Approximate values from a learned model for known or invented materials (not simulated directly):

ML-r²SCAN+rVV10 with HSE06 band edges predicts that BaMoO3(110) (Pm-3m) on a B6O(0001) (R-3m) substrate (remark: this method failed a lab check) has an electron barrier of 0.45 eV.